Estimated by a model fitted to DFT

## diamond cubic silicon, Pd(Si)-Ni(i) pair
surrogate HSE06 results
remark: shallow levels aren't counted
transition level below conduction band (0/-1): 0.31 eV

## m-hafnia, Cr(i)-N(i) pair
surrogate HSE06 results
remark: shallow levels aren't counted
transition level below conduction band (+4/+3): 4.29 eV